Estimated by a model fitted to DFT

Os(0001) on C-ended Ti3AlC(001) (antiperovskite structure); ML-predicted r²SCAN+rVV10 (remark: this method has passed no lab check, and failed one on pairs that react); work of separation 4.67 J/m²
interface between Ir(111) and β-gallia-type Ga2O3(100); ML-predicted r²SCAN+rVV10 (remark: this method failed a lab check: a work of adhesion's change between two substrates); work of separation 0.9 J/m²
P6222 NbGe2(10-11) on I4/mmm Ba2ZnN2(101); ML-predicted r²SCAN+rVV10 (remark: this method failed a lab check: work of separation); work of separation 0.89 J/m²
P6_3/mmc Mg(0001) on top of Pm-3n W(111); ML-predicted r²SCAN+rVV10; work of separation 3.08 J/m²
Ru(0001) on NaF(110) (rock salt structure); ML-predicted r²SCAN+rVV10 (remark: this method failed a lab check: a work of adhesion's change between two substrates); work of separation 0.64 J/m²
Pm-3m HfRu(111) on P63/mmc Ta2AlC(0001); ML-predicted r²SCAN+rVV10; work of separation 5.09 J/m²
interface between Ir(111) and ZnO(11−20); ML-predicted r²SCAN+rVV10 (remark: this method failed a lab check: a work of adhesion's change between two substrates); work of separation 1.53 J/m²
Pm-3m BaNbO3(110) on top of Pnma YScO3(001); ML-predicted r²SCAN+rVV10 (remark: this method failed a lab check: work of separation); work of separation 2.95 J/m²
Pt(001) on Sc-ended ScB2(11−21) (aluminium diboride structure); ML-predicted r²SCAN+rVV10 (remark: this method has passed no lab check, and failed one on pairs that react); work of separation 4.5 J/m²
Fm-3m Al(111) on top of F-43m ZnTe(111)A; ML-predicted r²SCAN+rVV10 (remark: this method failed a lab check: work of separation); work of separation 0.6 J/m²
P-4m2 CdZnTe2(112) [zincblende (110)] on Im-3 CoSb3(110); ML-predicted r²SCAN+rVV10; work of separation 0.83 J/m²
Pm-3m SmRh(100) on Pnna GeAsSe(001); ML-predicted r²SCAN+rVV10 (remark: this method failed a lab check: work of separation); work of separation 2.23 J/m²